Neural-network predictions (not simulated directly).

Task: estimate the ML-DD-RSH-CAM result for Si2GaC2P (#36).
Answer: predicted band gap 2.8 eV

Task: estimate the ML model of an optimally tuned hybrid with spin-orbit coupling result for GeAs2S5 (#13).
Answer: predicted band gap 3.1 eV

Q: What does ML-HSE06 give for alpha-ZrNBr?
A: The predicted band gap is 2.8 eV.

Q: What does ML-HSE06 give for ZnLu2Se4 (#164)?
A: The predicted band gap is 2.2 eV.

Task: estimate the ML-HSE06+D3 result for SrRbI3 (#160).
Answer: predicted band gap 4.8 eV

Task: estimate the ML-HSE06 result for Co4Sr3O9 (#155).
Answer: predicted band gap 2.8 eV

Q: What does ML-DD-RSH-CAM with spin-orbit coupling give for At2BiCl5 (Pnma)?
A: The predicted band gap is 3.0 eV.

Q: What does ML-DD-r2SCANH with spin-orbit coupling give for Hf2Ni2GaAs (I-42d)?
A: The predicted band gap is 0.7 eV.

Task: estimate the ML-HSE06 result for KNa5Zn8O11 (P-1).
Answer: predicted band gap 2.8 eV

Q: What does ML-HSE06 give for Na3CuSe2 (R-3c)?
A: The predicted band gap is 2.9 eV.

Q: What does ML-evGW0 give for GaCd2AgSe4 (#8)?
A: The predicted band gap is 0.9 eV.

Task: estimate the ML-HSE06 result for Sr3Ti2O6 (Immm).
Answer: predicted band gap 0.0 eV